formula; space group; method; permittivity at 633 nm (ε2)
CNb₃Si; Cmcm; ML-r2SCAN; 23.2
Al₃InPt₄Sr₂; P4̄m2; ML-r2SCAN; 13.3
Mg₄Si₄Sr₂₁Y₃; P321; ML-r2SCAN; 9.8
BCo₆Ti₂; Fm3̄m; ML-r2SCAN; 42.7
Ca₂Mg₂Sr; P4/mbm; ML-r2SCAN; 3.7
CaOs₆Si₄; P6̄m2; ML-r2SCAN; 16.2
AlFeMnNi; F4̄3m; ML-r2SCAN; 23.4
Al₁₂Pt₇Sc₂; P6̄; ML-r2SCAN; 19.4
Sc16Fe9Co4Cu3; Ima2; ML-r2SCAN; 17.7
Sr3NiSn6Ru2Au15; Pmma; ML-r2SCAN; 19.0
O₁₂Sr₄Ti₃Y; Im3̄m; ML-r2SCAN; 0.1
Rh₅Ru₄Zn; P4/mmm; ML-r2SCAN; 39.7